{"compound": "ZrZn", "space_group": "P4/mmm", "method": "ML-r2SCAN", "daylight through a 10 nm film [%]": 20.3}
{"compound": "LaY₃AlGa₃O₁₂", "space_group": "Pmm2", "method": "ML-r²SCAN+U", "elastic constant (C12) [GPa]": 132}
{"compound": "La₂Rh₁₂Si₇", "space_group": "P3̄", "method": "ML-r2SCAN", "absorption of a small sphere in water (400 to 700 nm) [μm²/μm³]": 15.0}
{"compound": "NaTi12Au3N4", "space_group": "P21/m", "method": "ML-r2SCAN", "states at Fermi level with spin-orbit coupling [per eV per atom]": 0.519}
{"compound": "YRh₂In", "space_group": "Fm3̄m", "method": "ML-r2SCAN", "interband ε2 (3 eV)": 11.6}
{"compound": "CdSbP", "space_group": "C2", "system": "O on P's site, in the growth that favours it most", "method": "ML-r²SCAN+rVV10 with HSE06 band edges", "remark": "further charges may be stable", "formation energy with Fermi level at valence band top (charge -1) [eV]": 2.83}
{"compound": "Zr₄AuGa₃", "space_group": "Pmm2", "method": "ML-r2SCAN", "states at the Fermi level [per eV per atom]": 0.72}
{"compound": "Y₇In₂MoN₂O₂", "space_group": "P6̄2m", "method": "ML-r2SCAN", "log moment slope with log volume": 2.71}